Estimates, from a fitted model

Columns: ML-estimated thermal conductivity [W m⁻¹ K⁻¹]; ML-estimated formation enthalpy per atom [eV/atom]; ML-estimated mean atomic volume [Å³]; ML-estimated hardness [GPa]
LiSc$_{0.97}$Cr$_{0.03}$SiO$_{4}$, 4.92, -3.32, 10.65, 9
In$_{12}$As$_{2}$Se$_{15}$, 1.74, -0.59, 27.9, 2.0
FeNiSb, 20.1, -0.17, 15.71, 4.8
Tl$_{3}$V$_{0.6}$Nb$_{0.4}$Se$_{4}$, 0.256, -0.54, 28.8, 0.9
MoS$_{0.27}$Se$_{1.73}$, 20.5, -0.81, 19.83, 3.9
MgTl$_{0.5}$B$_{1.5}$, 44.9, -0.07, 13.01, 9
LaInBi2, 13.0, -0.69, 30.4, 1.3
KEr(WO$_{4}$)$_{2}$, 2.92, -2.71, 13.02, 4.4
LiEr$_{0.01}$Y$_{0.99}$F$_{4}$ [I4$_{1}$/a], 5.6, -4.06, 11.98, 2.6
Cs$_{2}$HgBr$_{3}$, 0.339, -1.55, 40.6, 0.38
In$_{1.97}$Al$_{0.03}$O$_{3}$, 9.2, -1.93, 12.80, 9
K$_{12}$Li$_{3}$Nb$_{3}$Bi$_{2}$S$_{18}$, 0.66, -1.27, 26.9, 1.3
MnAsSe3 [R-3], 3.66, -0.42, 23.9, 1.5
SrBaBiHSe3, 0.56, -1.32, 27.6, 1.5
ScRuSb, 14.1, -0.82, 18.86, 5.9
Gd$_{1.2}$Dy$_{0.8}$HfS$_{5}$, 1.10, -2.13, 20.7, 3.9
AgRbBr$_{2}$, 0.51, -1.26, 31.4, 0.17
Sm$_{2}$S$_{2.7}$Se$_{0.3}$, 1.36, -2.36, 23.4, 3.5
CsAg$_{2}$Br$_{3}$, 0.170, -1.03, 32.8, 0.38
SrCaBiO$_{3}$F, 1.41, -2.72, 16.46, 3.9
Ni$_{0.8}$Rh$_{0.2}$Te$_{2}$, 15.8, -0.24, 22.7, 2.2
Cs$_{2}$GaAs$_{2}$, 0.87, -0.59, 36.1, 1.7
In2Te4Fe, 1.67, -0.33, 32.1, 1.7
Sb$_{2}$O$_{2.7}$S$_{0.3}$, 1.64, -1.35, 17.37, 2.5
Mo$_{0.52}$Ta$_{0.48}$Se$_{2}$, 5.5, -0.82, 20.8, 3.2
Cd$_{0.42}$Sr$_{0.58}$F$_{2}$, 2.15, -3.46, 14.66, 1.7
MgAgAs3O9 [Pcca], 2.56, -1.57, 13.03, 5.5
CsAsS [P4/nmm], 0.75, -0.86, 34.4, 1.0
As$_{0.95}$Sb$_{0.05}$Cl$_{3}$, 0.79, -0.81, 28.9, 0.41
Gd$_{6}$RuBi$_{2}$, 2.42, -0.64, 28.4, 2.3
TiCoBi, 13.6, -0.36, 18.01, 5.1
Li$_{2}$YbScF$_{8}$, 2.80, -3.94, 11.50, 3.9